Task: estimate the ML-r2SCAN+rVV10 result for Ru(0001) on Ti2N(101) (anti-rutile structure) (remark: this method failed a lab check).
Answer: ideal work of separation (W_sep) 3.9 J m⁻²

Q: What does ML-r2SCAN+rVV10 give for Os(0001)/Si-terminated V3Si(111) (remark: this method failed a lab check)?
A: The ideal work of separation (W_sep) is 4.8 J m⁻².

Q: What does ML-r2SCAN+rVV10 give for Pb(111)/LaAlO3(10−14) (remark: this method failed a lab check)?
A: The ideal work of separation (W_sep) is 0.5 J m⁻².

Task: estimate the ML-r2SCAN+rVV10 result for Pt3Sn(111) on ZrO2(001) (tetragonal zirconia structure) (remark: this method failed a lab check).
Answer: ideal work of separation (W_sep) 0.9 J m⁻²

Task: estimate the ML-r2SCAN+rVV10 result for Zn(0001)/CeO2(110) (remark: this method failed a lab check).
Answer: ideal work of separation (W_sep) 1.2 J m⁻²

Q: What does ML-r2SCAN+rVV10 give for Re(0001)/Al-terminated Ti2AlC(0001) (remark: this method failed a lab check)?
A: The ideal work of separation (W_sep) is 4.2 J m⁻².

Task: estimate the ML-r2SCAN+rVV10 result for Bi(0001)/Si-terminated Mo3Si(110) (remark: this method failed a lab check).
Answer: ideal work of separation (W_sep) 1.1 J m⁻²

Q: What does ML-r2SCAN+rVV10 give for Co(0001)/La2O3(0001) (remark: this method failed a lab check)?
A: The ideal work of separation (W_sep) is 1.2 J m⁻².